README: all listed values are machine-learned estimates of what the stated method would give and should not be cited as calculations or measurements. Some random noise has been added.

Note on bixbyite Y2O3 containing a single N interstitial and one H atom in place of a host O atom as nearest neighbours (remark: all defects neutral): pairwise binding energy with ML-HSE06 is 3.5 eV.
The defect-defect binding energy obtained with ML-HSE06 for the nearest-neighbour configuration of interstitial C and an extra N atom between lattice sites in Si (Fd-3m) (remark: all defects neutral) is about 2.7 eV.
The ML-HSE06 functional places the binding energy (cost of moving the two defects far apart, all species neutral) for one As atom in place of a host Ge atom with Sn occupying one Ge site as its nearest neighbour in germanium at 0.82 eV.
With ML-HSE06, the neutral-pair binding energy (positive when the pair is more stable than its separate neutral parts) for S on the C sublattice directly beside one Co atom in place of a host Si atom in SiC (F-43m) is 3.0 eV.
